# Neural-network predictions for real and hypothetical materials

ML-DFT-r2SCAN run on MgCaGa4O8 [P-1, #2] (remark: without LO-TO splitting) finished: highest optical phonon frequency at Γ = 794 cm^-1
ML-r²SCAN+rVV10 run on CaBi3AsAu [P-3m1, #164], (0001) facet finished: WF = 4.33 eV
ML-r²SCAN+rVV10 run on In3YAs4 [P-43m, #215] finished: effective mass of a hole (m*_h) = 0.64 mₑ
ML-DFT-HSE06 run on dizinc stannate [Pbam, #55] finished: high-frequency dielectric constant ε_∞ = 4.01